Machine-learning estimates, not calculations

{"formula": "orthorhombic BaTiO3(010)/perovskite CaSnO3(001) junction", "xc": "ML-estimated r2SCAN+rVV10", "ideal work of separation [J/m2]": 2.72}
{"formula": "Fd-3m ZrW2(110) on P63/mmc Dy(10-10)", "xc": "ML-estimated r2SCAN+rVV10", "ideal work of separation [J/m2]": 3.72}
{"formula": "P63/mcm Hf5Si3(0001) on P6/mmm AlB2(0001)", "xc": "ML-estimated r2SCAN+rVV10", "ideal work of separation [J/m2]": 3.71}
{"formula": "fcc Pt(110)/cubic NiMnSb(110) junction", "xc": "ML-estimated r2SCAN+rVV10", "ideal work of separation [J/m2]": 3.86}
{"formula": "D8m V5Si3(110)/cubic YIr2(110) junction", "xc": "ML-estimated r2SCAN+rVV10", "ideal work of separation [J/m2]": 4.85}
{"formula": "hexagonal BeO(10-10)/trigonal MgBr2(0001) junction", "xc": "ML-estimated r2SCAN+rVV10", "ideal work of separation [J/m2]": 0.24}
{"formula": "P63/mmc Co(10-11) on Pnnm CrB4(001)", "xc": "ML-estimated r2SCAN+rVV10", "ideal work of separation [J/m2]": 4.67}
{"formula": "cubic ScPt3(110)/hexagonal Pr(0001) junction", "xc": "ML-estimated r2SCAN+rVV10", "ideal work of separation [J/m2]": 3.94}